## AgI(110) deposited on ZnSiAs2(110)
ML-r2SCAN+rVV10 results
remark: this method failed a lab check
work of separation: 0.41 J m-2

## LiZnN(110) deposited on CaMg2N2(0001)
ML-r2SCAN+rVV10 results
remark: this method failed a lab check
work of separation: 1.61 J m-2

## Ar(110) deposited on SrSe(100)
ML-r2SCAN+rVV10 results
remark: this method failed a lab check
work of separation: 0.12 J m-2

## Zr5Si3(10-10) deposited on cubic PbTiO3(110)
ML-r2SCAN+rVV10 results
remark: this method failed a lab check
work of separation: 3.21 J m-2

## Fm-3m KI(110) on Fm-3m CaS(100)
ML-r2SCAN+rVV10 results
remark: this method failed a lab check
work of separation: 0.30 J m-2

## SiS2(110) deposited on CaMg2Sb2(0001)
ML-r2SCAN+rVV10 results
remark: this method failed a lab check
work of separation: 0.21 J m-2

## Fm-3m Pt(110) on Pmc21 ScAlN2(100) [wurtzite (11-20)]
ML-r2SCAN+rVV10 results
remark: this method failed a lab check
work of separation: 2.97 J m-2

## Ti3InN(111) deposited on Mg4Ta2O9(0001)
ML-r2SCAN+rVV10 results
remark: this method failed a lab check
work of separation: 1.39 J m-2

## AgCuS(010) deposited on InP(110)
ML-r2SCAN+rVV10 results
remark: this method failed a lab check
work of separation: 0.86 J m-2

## Pt(100) deposited on NdSb(100)
ML-r2SCAN+rVV10 results
remark: this method failed a lab check
work of separation: 3.14 J m-2

## Pt2B(0001) deposited on ZnTe(110)
ML-r2SCAN+rVV10 results
remark: this method failed a lab check
work of separation: 1.54 J m-2

## Ta2C(0001) deposited on Cu2O(110), fit 2
ML-r2SCAN+rVV10 results
remark: this method failed a lab check
work of separation: 4.20 J m-2